Estimates, from a fitted model

# ML-estimated CTE [×10⁻⁶ K⁻¹]
Ti5Ba2K2S13: 21.2
NbLaSr2O6: 9.1
ErPt10.45Ga1.55: 9.2
ordered Ba0.5Ca0.5O2: 21.7
GaSm3O (Pm-3m): 12.3
LuF2.9Cl0.1: 16.4
Fe20K3: 16.3
Ti2GaNaO6: 9.7